ordered Zn0.25Cd0.5Hg0.25Te0.5S0.5 in Cmc2_1
functional: ML-r2SCAN+rVV10
hole mass: 0.59 m_e

Ca4SiO5 in C2/m
functional: ML-r2SCAN+U
remark: without LO-TO splitting
highest zone-center phonon: 663 cm-1

non-crystalline P60Sb12Se17Si11
functional: ML-r2SCAN with HSE06's shift
remark: a learned potential made the glass; this method failed a lab check
predicted Tauc gap: 1.03 eV

C16Li16BrNO2 in P-1
functional: ML-r2SCAN+rVV10
hole mass: 2.99 m_e

RbCdHgAs3 in P2_13
functional: ML-r2SCAN+U and HSE06
electronic permittivity: 9.9

Te12H16N6O6 in P21/c
functional: ML-hybrid DFT (HSE06)
predicted band gap: 0.92 eV

InGaAs2(001) with a Pd3Sn overlayer
functional: ML-DFT (r2SCAN)
interface energy: 0.59 J/m²

MgC20N2F28 in P-1, (221) surface
functional: ML-r2SCAN+rVV10
ionization potential: 6.64 eV

cubic MgTe2(100)/zinc-blende InN(110) interface
functional: ML-r2SCAN+rVV10 with HSE06 band edges
valence offset (film less substrate): 0.94 eV

film of cubic AuZn(110) on columbite CaNb2O6(100)
functional: ML-r2SCAN+rVV10
remark: this method failed a lab check
work of separation: 0.83 J/m²

Sr3InRhO6 in R-3c, Li on Sr's site
functional: ML-r2SCAN with HSE06 band edges
remark: further charges may be stable
transition level above valence band (+1/0): 0.27 eV

ZrGa2 on F-terminated diamond(001)
functional: ML-r2SCAN with HSE06 band edges
remark: this method failed a lab check
electron barrier: 0.67 eV

AcMoO4F in C2/m
functional: ML-DFT (r2SCAN)
electron effective mass: 2.40 m_e

Ba(IO3)2 in P63mc
functional: ML-DFT (PBEsol)
electronic permittivity: 3.69

Y3Mg5Ag9 in R3m
functional: ML-DFT (r2SCAN)
plasma frequency: 3.95 eV

C22H24CoN4O8 in P-1
functional: ML-r2SCAN+rVV10
shear modulus: 8.3 GPa

CuPd(110) on a K-ended KMgF3(001) substrate
functional: ML-r2SCAN+rVV10 with HSE06 band edges
electron barrier: 5.57 eV

monoclinic LaNbO4(010)/orthorhombic Sr2Sn(001) interface
functional: ML-r2SCAN+rVV10 with HSE06 band edges
valence offset (film less substrate): -4.81 eV

non-crystalline Ag6Ge45S10Se39
functional: ML-DFT (r2SCAN)
remark: a learned potential made the glass
static dielectric constant: 21.1

BaPtN in P42/mmc
functional: ML-hybrid DFT (HSE06)
predicted band gap: 0.00 eV

single-layer PtTe2 contacted by NiAl(110)
functional: ML-r2SCAN+rVV10
unrelaxed work of separation: 1.08 J/m²

CuAu(101) on a NbSi2(11−21) substrate
functional: ML-r2SCAN+rVV10
remark: this method failed a lab check
work of separation: 2.74 J/m²

Al6ZnIn6SiSb16Te2 in P-4
functional: ML-hybrid DFT (HSE06)
predicted band gap: 1.03 eV

AgMg2InS4 in P-1, neutral silver vacancy, Ag-rich regime
functional: ML-DFT (r2SCAN)
formation energy: 1.32 eV

Ag2Al2TeO3 in C2/c, (Ag_Al + Al_Ag) defect complex, charge: 0
functional: ML-DFT (r2SCAN)
energy to exchange two nearby atoms: 4.26 eV

tetragonal TaO2(110)/cubic CdTe(110) Schottky contact
functional: ML-r2SCAN+rVV10 with HSE06 band edges
remark: this method failed a lab check
electron barrier: 0.06 eV

PbSiF6 in R-3m, (10-110) surface
functional: ML-RPBE
adsorption energy of H2O by RPBE: -0.58 eV

In0.25Al0.625Ga0.125N/In0.125Al0.3125Ga0.5625N heterojunction, pseudomorphic on GaN(10−10)
functional: ML-HSE06 with spin–orbit coupling
remark: this method failed a lab check
hole barrier from the first layer into the second: -0.12 eV

amorphous As oxynitride with 35% N
functional: ML-r2SCAN+rVV10
remark: a learned potential made the glass
formation energy: -0.99 eV/atom

TiFe2Pt9(103) surface in P4/mmm
functional: ML-RPBE
adsorption energy of H by RPBE: -0.44 eV

BaMg2As2 in P-3m1, Gd on Ba's site
functional: ML-hybrid DFT (HSE06)
remark: further charges may be stable; 4f levels left out
transition level above valence band (+1/0): 1.66 eV

La3Zn on amorphous Al2O3
functional: ML-DFT (r2SCAN)
remark: a learned potential made the glass
unrelaxed work of separation: 3.11 J/m²